All results below come from a machine-learned surrogate that estimates what the named method would give; none is a calculation or measurement. Some random noise has been added.

The association energy (energy released on pairing, with all species neutral) for the nearest-neighbour configuration of a single Fe atom replacing Si and Ni at an interstitial site in Si, according to ML-estimated HSE06, is 1.5 eV.
In this work, the total binding energy for a vacant site bordered by one Sb and one S in substitutional positions in Si (remark: all defects neutral) at the ML-estimated HSE06 level is 4.2 eV.
Next is a pair of adjacent defects in Si comprising a single Mn interstitial and an extra Sc atom between lattice sites, where ML-estimated HSE06 puts the binding energy (neutral pair relative to its separate neutral parts, positive if bound) at 1.3 eV.
For the interstitial-to-cluster binding energy for Ge containing an extra F atom between lattice sites attached to a complex of one vacancy and two N on adjoining lattice sites (remark: all defects neutral), the ML-estimated HSE06 value is 2.17 eV.
For a system consisting of a single B interstitial trapped by a dopant-vacancy complex of composition Bi4V in Si (Fd-3m) (remark: all defects neutral), the ML-estimated HSE06 incremental interstitial binding energy is about 2.3 eV.
[ML-estimated HSE06] The pair binding strength (energy by which the neutral pair lies below its separate neutral constituents) for the Ni interstitial directly beside a single vanadium interstitial in germanium is 1.3 eV.
Turning to one S atom in an interstitial position attached to a single In2V defect in germanium (remark: all defects neutral), the ML-estimated HSE06 stepwise interstitial binding energy amounts to about 3.4 eV.
Note on a single Al atom replacing Si adjacent to Nb at a site normally held by Ge in SiGe, ordered as zinc blende (the real alloy is random): defect-pair binding energy (all species neutral, positive for attraction) with ML-estimated HSE06 is 0.72 eV.
Result for germanium containing the C interstitial and In on the Ge sublattice as nearest neighbours, ML-estimated HSE06 level, binding energy (drop in energy from two distant neutral defects to one neutral pair): 1.1 eV.
Density functional theory with ML-estimated HSE06 puts the pair binding strength (energy by which the neutral pair lies below its separate neutral constituents) for a complex of Li at a site normally held by Ge and Ag substituting for Si at nearest-neighbour separation in SiGe (F-43m) at 1.5 eV.
